Predictions of a model fitted to DFT for known or invented materials:

Q: What does ML-r2SCAN with HSE06 band edges give for S_i in rhombohedral lithium metathioborate in R-3m, #166 (remark: further charges may be stable)?
A: The (0/1+) thermodynamic transition level above the valence band edge is 0.51 eV.

Q: What does ML-DFT-HSE06 give for W_Nb in trigonal magnesium niobate in P-31m, #162 (remark: further charges may be stable)?
A: The (0/1+) thermodynamic transition level above the valence band edge is 3.73 eV.

Q: What does ML-DD-RSH-CAM give for V_N in rhombohedral Pa3Np2K8Sb3N16 in R-3m, #166 (remark: further charges may be stable)?
A: The (0/1+) thermodynamic transition level above the valence band edge is 1.86 eV.

Q: What does ML-DFT-HSE06 give for Ag-site Er in tetragonal AgAlAs₂ in I-42d (remark: further charges may be stable; 4f levels left out)?
A: The (0/1+) thermodynamic transition level above the valence band edge is 0.71 eV.

Q: What does ML-DD-RSH-CAM give for V_As in triclinic RuAs4 in P-1, #2 (remark: further charges may be stable)?
A: The (0/1+) thermodynamic transition level above the valence band edge is 0.41 eV.

Task: estimate the ML-DFT-HSE06 result for F_S in trigonal Ca3SeS2 in P-3m1, #164 (remark: further charges may be stable).
Answer: (0/1+) thermodynamic transition level above the valence band edge 3.07 eV

Q: What does ML-r2SCAN with HSE06 band edges give for V_S in cubic strontium sulfide in Fm-3m, #225 (remark: further charges may be stable)?
A: The (0/1+) thermodynamic transition level above the valence band edge is 2.89 eV.

Task: estimate the ML-DFT-HSE06 result for O_i in triclinic SnRb4O4 in P-1, #2 (remark: further charges may be stable).
Answer: (0/1+) thermodynamic transition level above the valence band edge 0.51 eV

Q: What does ML-DFT-HSE06 give for interstitial Ca in CaRuO4 in P-1 (remark: further charges may be stable)?
A: The (0/1+) thermodynamic transition level above the valence band edge is 1.81 eV.

Q: What does ML-DD-RSH-CAM give for Br on Se's site in Tb3ONSe2 in C2/m (remark: further charges may be stable; 4f levels left out)?
A: The (0/1+) thermodynamic transition level above the valence band edge is 3.25 eV.

Task: estimate the ML-DFT-HSE06 result for I_Te in orthorhombic Ag4K6Te15 in Cmc21, #36 (remark: further charges may be stable).
Answer: (0/1+) thermodynamic transition level above the valence band edge 0.58 eV

Task: estimate the ML-r2SCAN+rVV10 with HSE06 band edges result for Ni_Zn in monoclinic Sn2Zn2As3P in C2, #5 (remark: further charges may be stable).
Answer: (0/1+) thermodynamic transition level above the valence band edge 0.04 eV

Q: What does ML-r2SCAN with HSE06 band edges give for Sr_Au in hexagonal Au4GeC4 in P63mc, #186 (remark: further charges may be stable)?
A: The (0/1+) thermodynamic transition level above the valence band edge is 0.85 eV.

Q: What does ML-DFT-HSE06 give for Rh_N in hexagonal germanium nitride in P63/m, #176 (remark: further charges may be stable)?
A: The (0/1+) thermodynamic transition level above the valence band edge is 1.75 eV.

Q: What does ML-r2SCAN with HSE06 band edges give for Pm_Ti in monoclinic Ti5Mg4GeO16 in Cm, #8 (remark: further charges may be stable; 4f levels left out)?
A: The (0/1+) thermodynamic transition level above the valence band edge is 0.77 eV.

Task: estimate the ML-r2SCAN with HSE06 band edges result for interstitial O in EuOCl in R-3m (remark: further charges may be stable).
Answer: (0/1+) thermodynamic transition level above the valence band edge 0.75 eV

Q: What does ML-r2SCAN with HSE06 band edges give for H_i in hexagonal Ti3Mg2O8 in P63mc, #186 (remark: further charges may be stable)?
A: The (0/1+) thermodynamic transition level above the valence band edge is 3.74 eV.

Task: estimate the ML-DFT-HSE06 result for S_P in monoclinic yttrium pentaphosphide in P21/m, #11 (remark: further charges may be stable).
Answer: (0/1+) thermodynamic transition level above the valence band edge 0.64 eV

Q: What does ML-DD-RSH-CAM give for interstitial O in Ga2O3 in Pbcn (remark: further charges may be stable)?
A: The (0/1+) thermodynamic transition level above the valence band edge is 2.23 eV.

Task: estimate the ML-DFT-HSE06 result for interstitial Y in Y3AlSe6 in Cmc21 (remark: further charges may be stable).
Answer: (0/1+) thermodynamic transition level above the valence band edge 2.51 eV

Q: What does ML-DD-RSH-CAM give for H_i in rhombohedral Pt2RbS3 in R-3m, #166 (remark: further charges may be stable)?
A: The (0/1+) thermodynamic transition level above the valence band edge is 1.23 eV.

Q: What does ML-DFT-HSE06 give for Fe on Ca's site in Sr2CaO3 in P-3m1 (remark: further charges may be stable)?
A: The (0/1+) thermodynamic transition level above the valence band edge is 2.25 eV.

Q: What does ML-r2SCAN with HSE06 band edges give for H_i in orthorhombic Pt3Ta2Se8 in Pbam, #55 (remark: further charges may be stable)?
A: The (0/1+) thermodynamic transition level above the valence band edge is 0.99 eV.

Task: estimate the ML-r2SCAN with HSE06 band edges result for As vacancy in AlInGa3Fe3As8 in P-1 (remark: further charges may be stable).
Answer: (0/1+) thermodynamic transition level above the valence band edge 0.50 eV

Q: What does ML-DFT-HSE06 give for Ge_Be in monoclinic Be2Ge2AsP3 in Pc, #7 (remark: further charges may be stable)?
A: The (0/1+) thermodynamic transition level above the valence band edge is 1.41 eV.

Q: What does ML-r2SCAN with HSE06 band edges give for S_F in rhombohedral barium hexafluorogermanate in R-3m, #166 (remark: further charges may be stable)?
A: The (0/1+) thermodynamic transition level above the valence band edge is 3.23 eV.

Q: What does ML-DFT-HSE06 give for Ge_As in orthorhombic silicon diarsenide in Pbam, #55 (remark: further charges may be stable)?
A: The (0/1+) thermodynamic transition level above the valence band edge is 0.08 eV.

Q: What does ML-r2SCAN with HSE06 band edges give for Cl_O in monoclinic Zn3CaO4 in Cm, #8 (remark: further charges may be stable)?
A: The (0/1+) thermodynamic transition level above the valence band edge is 2.95 eV.

Task: estimate the ML-DFT-HSE06 result for Y_Cd in hexagonal cadmium telluride in P6422, #181 (remark: further charges may be stable).
Answer: (0/1+) thermodynamic transition level above the valence band edge 0.92 eV

Q: What does ML-DFT-HSE06 give for F_S in hexagonal MoTeS in P63mc, #186 (remark: further charges may be stable)?
A: The (0/1+) thermodynamic transition level above the valence band edge is 0.44 eV.

Task: estimate the ML-DFT-HSE06 result for Sr_Ag in cubic AuAg3S2 in I4132, #214 (remark: further charges may be stable).
Answer: (0/1+) thermodynamic transition level above the valence band edge 1.25 eV

Q: What does ML-DFT-HSE06 give for F_Te in trigonal Sn2Hf3Te8 in P-3, #147 (remark: further charges may be stable)?
A: The (0/1+) thermodynamic transition level above the valence band edge is 0.58 eV.